Machine-learning estimates, not calculations

## hafnium oxide (HfO2) in Pca2_1, orthorhombic, N-Cu pair (N_O–Cu_i)
ML-estimated hybrid DFT (HSE06) results
remark: shallow levels aren't counted
(0/2-) level relative to the valence band maximum: 5.2 eV